Rough figures, taken from calculations and perturbed at random

Formula & Symmetry & Case & Method & Remark & Result \\
\hline
ZrHfO$_4$ & Pc & complex formed by a La dopant on a Zr site and a N dopant on an O site, modeled as an ordered alloy & approximate HSE06 & - & binding energy (positive if they attract) (between neutral defects) 1.94 eV \\
4H-SiC & P6$_3$mc & complex formed by antisite C on the Si sublattice and an O dopant on a C site & approximate HSE06 & - & binding energy (positive if they attract) (C_Si(0) + O_C(0) → C_Si–O_C(0)) 1.98 eV \\
α-quartz SiO$_2$ & - & complex formed by an Al dopant on a Si site and a N dopant on an O site & approximate HSE06 & - & transition level above valence band (+1/0) 1.45 eV \\
C & Fd-3m & complex formed by substitutional N and interstitial H & approximate HSE06 & - & binding energy (positive if they attract) (Fermi level at mid-gap) 3.11 eV \\
HfO2 & Pca21 & Al on Hf's site next to Sr on Hf's site & approximate HSE06 & the host may rearrange around Al_Hf–Sr_Hf(-1) & binding energy (positive if they attract) (Al_Hf(-1) + Sr_Hf(0) → Al_Hf–Sr_Hf(-1)) 1.58 eV \\
α-Al$_2$O$_3$ & - & complex formed by a Ca dopant on an Al site and a Ca dopant on an Al site & approximate HSE06 & - & transition level above valence band (0/-1) 1.16 eV \\
diamond cubic Si & Fd-3m & B on Si's site next to Pt on Si's site & approximate HSE06 & - & binding energy (positive if they attract) (Fermi level at mid-gap) -0.02 eV \\
CuAu-I ordered GaInAs$_2$ & P-4m2 & complex formed by a Te dopant on an As site and a Te dopant on an As site, modeled as an ordered alloy & approximate HSE06 & - & binding energy (positive if they attract) (Fermi level at the conduction band's bottom) 0.24 eV \\